formula	space group	functional	estimated offset of the absorption onset above the band gap [eV]
SnNiCr2O8	Cm	ML-r2SCAN+U shifted to the HSE06 gap	0.111
cubic Ca6Si2AsF	Fm-3m, no. 225	ML-r2SCAN shifted to the HSE06 gap	0.000
monoclinic NaNpBrCl4	C2/m, no. 12	ML-r2SCAN+U shifted to the HSE06 gap	0.152
tetragonal B2OS2	I41md, no. 109	ML-r2SCAN shifted to the HSE06 gap	0.785
tetragonal K2MgCdAs2	P-4m2, no. 115	ML-r2SCAN+rVV10 shifted to the HSE06 gap	0.051
triclinic C12H16Ta6O20Zn	P-1, no. 2	ML-r2SCAN+rVV10 shifted to the HSE06 gap	0.112
monoclinic CsCrGeSe3	P21/m, no. 11	ML-r2SCAN+rVV10 shifted to the HSE06 gap	0.245
CsNiAsO4	R-3	ML-r2SCAN+U shifted to the HSE06 gap	0.589
orthorhombic Li4SnS4	-	ML-r2SCAN shifted to the HSE06 gap	0.134
hexagonal LaSc4Tl6InSe12	P63mc, no. 186	ML-r2SCAN+rVV10 shifted to the HSE06 gap	0.951
tetragonal Fr3MoF8	I-42m, no. 121	ML-r2SCAN+U shifted to the HSE06 gap	2.743
triclinic NaCaLa4YTe9	P1, no. 1	ML-r2SCAN+rVV10 shifted to the HSE06 gap	0.554
monoclinic P12H9CoMg4	C2/c, no. 15	ML-r2SCAN+rVV10 shifted to the HSE06 gap	0.175
InSeF	P63mc	ML-r2SCAN+rVV10 shifted to the HSE06 gap	0.118
SrYAuS3	Cmcm	ML-r2SCAN shifted to the HSE06 gap	0.148
monoclinic V2NiB7O13F	P21/c, no. 14	ML-r2SCAN+U shifted to the HSE06 gap	0.082
hexagonal Rb2SiBr2Cl4	P63mc, no. 186	ML-r2SCAN+rVV10 shifted to the HSE06 gap	0.679
monoclinic Rb3NaSr12OsRu3O24	P21/c, no. 14	ML-r2SCAN shifted to the HSE06 gap	0.052
cubic Ac2ScBiO6	Fm-3m, no. 225	ML-r2SCAN shifted to the HSE06 gap	0.192
triclinic SiLaBHfO6	P1, no. 1	ML-r2SCAN+U shifted to the HSE06 gap	0.158
monoclinic C7H15IO5	P21, no. 4	ML-r2SCAN+rVV10 shifted to the HSE06 gap	0.070
Tl2NaCrF6	I4/m	ML-r2SCAN+U shifted to the HSE06 gap	0.934
monoclinic Sr3BiAs	P21/c, no. 14	ML-r2SCAN shifted to the HSE06 gap + spin-orbit coupling	0.202
LiAlIn2I6	Cmcm	ML-r2SCAN+rVV10 shifted to the HSE06 gap	0.183